Estimates for ideal, clean interfaces

- Pm-3n V3Sn(100)/Pnma TiSi(110): ML-predicted r2SCAN+rVV10 ideal work of separation 3.98 J/m²